Task: estimate the ML-HSEsol result for Cu16Be7BaGe8Te32 (space group P-4, tetragonal).
Answer: predicted band gap 0.6 eV